ML-r2SCAN predicts that the gadolinium scandium oxide GdSc15O24 [R-3] (temperature: 300) has a κL (avg., isotopically pure, 300 K, r2SCAN-BTE) of 8.7 W m-1 K-1.
ML-r2SCAN gives Ba8SrCuSi20Rh6 [Ima2] a plasma frequency of 2.15 eV.
ML-r2SCAN gives the lanthanum silver selenide LaAg5Se4 [Fmm2] an electron effective mass m* of 0.160 m0.
ML-r2SCAN gives HoVGaNi3B5 [P-6m2] a formation energy per atom of -0.53 eV per atom.
an ML model of a dielectric-dependent hybrid + SOC gives the interface of SrHf0.5Sn0.5O3 with Ba0.5Sr0.5ZrO3, pseudomorphic on Sr0.5Pb0.5HfO3(001) (remark: this method failed a lab check) a ΔEc (Ba0.5Sr0.5ZrO3 relative to SrHf0.5Sn0.5O3) of -0.97 eV.
ML-HSE06 gives ZnBeSiO4 [R-3] an ion-clamped dielectric constant of 2.78.
ML-r2SCAN+rVV10 predicts that a neutral Se vacancy in Fr2Pb2Se3 [C2/c] (Se-rich) has a defect formation enthalpy ΔHf of 2.50 eV.
ML-r2SCAN+rVV10 predicts that the (100) surface plane of Ni5SbS2 [I4/mmm] has an E_surf of 0.67 J m-2.
an ML model of a dielectric-dependent hybrid + SOC gives Sr0.5Pb0.5Sn0.75Ti0.25O3/BaZr0.5Ge0.5O3 on PbSnO3(001) (remark: this method failed a lab check) a ΔEv (Sr0.5Pb0.5Sn0.75Ti0.25O3 relative to BaZr0.5Ge0.5O3) of 0.82 eV.
ML-HSE06 gives the lutetium zinc arsenide LuZn3As3 [P63/mmc] a formation energy per atom of -0.65 eV per atom.
ML-r2SCAN+rVV10 gives amorphous In0.49Ge0.34Sn0.17O1.755 (remark: a learned potential made the glass) an E-modulus of 100 GPa.
ML-r2SCAN+rVV10 with HSE06 band edges gives cubic SiC2N4 (100) on a rhombohedral Ga2O3 (01-12) substrate a ΔEv (SiC2N4 relative to Ga2O3) of 1.23 eV.
ML-r2SCAN with HSE06 band edges predicts that Si vacancy in Si3Te5S [P21/c] (in the growth that favours it most) (remark: further charges may be stable) has a defect formation energy E^f for a mid-gap Fermi level of 1.34 eV.
ML-r2SCAN+rVV10 with HSE06 band edges gives a film of rhombohedral Pt3Te4 (0001) on cubic CaS (100) (remark: this method failed a lab check) a ΦBn of 2.36 eV.
ML-r2SCAN+rVV10 predicts that Rb2Cs2OI2 [I4/mmm] has a shear modulus of 6.5 GPa.
ML-r2SCAN predicts that Ge (111) contacted by Zr3Co has an interface energy E_int of -0.84 J m-2.
ML-r2SCAN predicts that the Ca-In-Bi compound CaIn6Bi [Cmmm] has a shear modulus of 8.7 GPa.
ML-r2SCAN+rVV10 predicts that the (132) surface of Zn2TlSbSe2 [Imm2] has an E_surf of 0.44 J m-2.
ML-r2SCAN+rVV10 gives the CrAsSe3 bilayer (remark: this method failed a lab check) a reversible work of separation per unit interface area of 0.307 J m-2.
ML-r2SCAN gives the (111) surface plane of Fe-Mn-Sn compound Fe2MnSn [Fm-3m] an E_surf of 1.45 J m-2.
ML-r2SCAN+rVV10 gives the (101) surface plane of scandium yttrium hydride Sc4Y2H [I4/mmm] a WF of 3.30 eV.
ML-HSE06 gives K2Se4O9 [I-42d] a formation energy per atom of -0.98 eV per atom.
ML-r2SCAN gives the Mg-Ni-Rh compound Mg2Ni3Rh [P63/mmc] a bulk modulus of 140 GPa.
ML-r2SCAN predicts that Dy and Pb on each other's sites in Dy2Ti3Cu2Pb3O13 [I4/mmm] (charge: 0) has an energy cost of swapping two nearby atoms of 1.01 eV.